1. Sm2Ti2O5S2 [I4/mmm], N on O's site: ML-DFT-HSE06 (remark: further charges may be stable; 4f levels left out) transition level above valence band (0/-1) 0.0 eV
2. GaAl2Sb3 [Cc, no. 9], Sb on the Ga site (Sb_Ga): ML-DFT-HSE06 (remark: further charges may be stable) transition level above valence band (0/-1) 1.5 eV
3. MgZn7Se8 [C2], N on Se's site: ML-r2SCAN with HSE06 band edges (remark: further charges may be stable) transition level above valence band (0/-1) 0.1 eV
4. La2CuGaSe5 [Cmc2_1, no. 36], In-for-Se substitution (In_Se): ML-DFT-HSE06 (remark: further charges may be stable) transition level above valence band (0/-1) 1.3 eV
5. Be3GePN5 [Pna2_1, no. 33], N on the Be site (N_Be): ML-r2SCAN with HSE06 band edges (remark: further charges may be stable) transition level above valence band (0/-1) 2.9 eV
6. RbNa2BO3 [Pmmn, no. 59], Si-for-B substitution (Si_B): ML-DFT-HSE06 (remark: further charges may be stable) transition level above valence band (0/-1) 4.0 eV
7. Li6MnS4 [P4_2/nmc, no. 137], S-site vacancy (V_S): ML-r2SCAN+rVV10 with HSE06 band edges (remark: further charges may be stable) transition level above valence band (0/-1) 3.9 eV
8. Ni(NO3)2 (nickel(II) nitrate) [P4/m, no. 83], native O interstitial (O_i): ML-r2SCAN with HSE06 band edges (remark: further charges may be stable) transition level above valence band (0/-1) 2.8 eV
9. GaAlAs2 [P-4m2, no. 115], O-for-As substitution (O_As): ML-r2SCAN with HSE06 band edges (remark: further charges may be stable) transition level above valence band (0/-1) 1.1 eV
10. GeS (germanium monosulfide) [Pnma, no. 62], F-for-S substitution (F_S): ML-r2SCAN+rVV10 with HSE06 band edges (remark: further charges may be stable) transition level above valence band (0/-1) 1.2 eV
11. HfS2 (hafnium disulfide) [P2_1/c, no. 14], Al-for-Hf substitution (Al_Hf): ML-DFT-r2SCAN (remark: further charges may be stable) transition level above valence band (0/-1) 0.3 eV
12. LaSc7O12 [C2/c], O vacancy: ML-DD-RSH-CAM (remark: further charges may be stable) transition level above valence band (0/-1) 5.9 eV
13. Sr3SiO [Imma, no. 74], P-for-Si substitution (P_Si): ML-r2SCAN with HSE06 band edges (remark: further charges may be stable) transition level above valence band (0/-1) 0.8 eV
14. Zn3TeS2 [Cc], Li on Zn's site: ML-DFT-HSE06 (remark: further charges may be stable) transition level above valence band (0/-1) 0.1 eV
15. GdNbO4 (gadolinium niobate) [P2/c, no. 13], Nb on the Gd site (Nb_Gd): ML-DD-RSH-CAM (remark: further charges may be stable) transition level above valence band (0/-1) 5.2 eV
16. BNO4 [Cc, no. 9], Sb-for-N substitution (Sb_N): ML-DFT-HSE06 (remark: further charges may be stable) transition level above valence band (0/-1) 4.3 eV
17. Ga4AlSb5 [R3m, no. 160], Mg-for-Ga substitution (Mg_Ga): ML-r2SCAN+rVV10 with HSE06 band edges (remark: further charges may be stable) transition level above valence band (0/-1) 0.0 eV
18. HgZn3Se4 [Pmn21], N on Se's site: ML-r2SCAN+rVV10 with HSE06 band edges (remark: further charges may be stable) transition level above valence band (0/-1) 0.1 eV
19. GaAl4P5 [Imm2, no. 44], Mg-for-Al substitution (Mg_Al): ML-r2SCAN with HSE06 band edges (remark: further charges may be stable) transition level above valence band (0/-1) 0.1 eV
20. SnPSe [C2/m, no. 12], P-site vacancy (V_P): ML-r2SCAN+rVV10 with HSE06 band edges (remark: further charges may be stable) transition level above valence band (0/-1) 0.2 eV
21. Sr2GaGeP [P2_1/m, no. 11], P-site vacancy (V_P): ML-r2SCAN+rVV10 with HSE06 band edges (remark: further charges may be stable) transition level above valence band (0/-1) 0.6 eV
22. Ag2Ga2SeS3 [C2], Mn on Ga's site: ML-r2SCAN with HSE06 band edges (remark: further charges may be stable) transition level above valence band (0/-1) 0.7 eV
23. Ag2HgSiSe4 [I-4, no. 82], Ag on the Se site (Ag_Se): ML-r2SCAN with HSE06 band edges (remark: further charges may be stable) transition level above valence band (0/-1) 1.2 eV
24. LiAsF6 (lithium hexafluoroarsenate) [R-3, no. 148], N-for-F substitution (N_F): ML-r2SCAN with HSE06 band edges (remark: further charges may be stable) transition level above valence band (0/-1) 5.3 eV